Estimated by a model fitted to DFT

surrogate HSE06 predicts that a Li atom occupying a Hf site next to a Ni interstitial in polar orthorhombic HfO2 has an equilibrium binding energy at mid-gap of 1.95 eV. ML-estimated r2SCAN predicts that the 0 state of substitutional Re on the C sublattice diffusing with a C vacancy in SiC (P63mc) (4H) has a hopping barrier for long-range diffusion of 4.05 eV.